Surrogate-model predictions

We ran surrogate r2SCAN+rVV10 on the PtSe₂(0001)/YNiBi(100) interface (remark: this method failed a lab check: work of separation) and found that its ideal work of separation is 1.1 J/m^2.
We ran surrogate r2SCAN+rVV10 on the HfTe₂(0001)/hexagonal NbN(10-10) interface and found that its ideal work of separation is 0.4 J/m^2.
When ruthenium diboride-type OsB₂(210) with a Ti(0001) overlayer is calculated with surrogate r2SCAN+rVV10 (remark: this method has passed no lab check, and failed one on pairs that react), the ideal work of separation is 5.1 J/m^2.
We ran surrogate r2SCAN+rVV10 on P-3m1 Nd2O3(0001) on Cccm SrGa2Te4(010) and found that its ideal work of separation is 0.6 J/m^2.
We ran surrogate r2SCAN+rVV10 on tugarinovite-type MoO₂(010) with a CoAl(110) overlayer (remark: this method has passed no lab check, and failed one on pairs that react) and found that its ideal work of separation is 1.8 J/m^2.
When the In(001)/AuSn(10-11) interface is calculated with surrogate r2SCAN+rVV10, the ideal work of separation is 1.4 J/m^2.
We ran surrogate r2SCAN+rVV10 on the WC(10-10)/CaMg₂Sb₂(10-11) interface (remark: this method failed a lab check: work of separation) and found that its ideal work of separation is 1.2 J/m^2.
We ran surrogate r2SCAN+rVV10 on the Mo₃Si(110)/NaCl(100) interface (remark: this method failed a lab check: work of separation) and found that its ideal work of separation is 0.7 J/m^2.
When the Mo(110)/Ba₂SnO₄(001) interface is calculated with surrogate r2SCAN+rVV10 (remark: this method failed a lab check: work of separation), the ideal work of separation is 0.8 J/m^2.
When the ZnSnSb₂(110)/AgI(110) interface is calculated with surrogate r2SCAN+rVV10, the ideal work of separation is 0.7 J/m^2.
When the orthorhombic CsPbBr₃(010)/YSF(10-10) interface is calculated with surrogate r2SCAN+rVV10, the ideal work of separation is 0.4 J/m^2.
We ran surrogate r2SCAN+rVV10 on Cmc21 Rb2Se3(010) on P42/mmc PtS(101) and found that its ideal work of separation is 0.6 J/m^2.